| Formula | Symmetry | Functional | Formation enthalpy with spin-orbit coupling [eV atom⁻¹] |
|---|---|---|---|
| Sr3Mg2Pt3 | P4/nmm, #129 | ML-DFT-r2SCAN | -0.73 |
| Sr8ScNb10RhO36 | Fm-3m, #225 | ML-r²SCAN+U | -3.13 |
| Ir4GaAl2 | I4/mmm | ML-DFT-r2SCAN | -0.58 |
| BaZnSb2 | P4/nmm, #129 | ML-r²SCAN+rVV10 | -0.77 |
| Rb3NaHg2F9 | P-3m1, #164 | ML-DFT-r2SCAN | -2.32 |
| SrCo3Zn2 | P6/mmm, #191 | ML-DFT-r2SCAN | 0.00 |
| Ba3Ta4Re3N7O8 | P2/m | ML-DFT-r2SCAN | -2.02 |
| Mg6Ta9Ti7Si2Ag6 | Cm, #8 | ML-DFT-r2SCAN | -0.08 |
| Ra4Cu2WTeO12 | P4/m, #83 | ML-DFT-r2SCAN | -2.17 |
| Fe6GaH | P6_3/m, #176 | ML-DFT-r2SCAN | -0.01 |
| Hf2CoNiBi2 | Pmn2_1, #31 | ML-DFT-r2SCAN | -0.25 |
| Sc3Co3Se4 | C2/m, #12 | ML-r²SCAN+rVV10 | -1.08 |